Estimated by a model fitted to DFT

[surrogate HSE06] orthorhombic HfO₂ (Pca2₁, #29), Ta-Ti pair (TaHf–TiHf): binding energy (positive if they attract) (Fermi level at mid-gap) = 0.15 eV
[ML-predicted r2SCAN] ZnSe, Zn-vacancy-assisted migration of Zn-site Zr, neutral charge state: migration barrier = 1.6 eV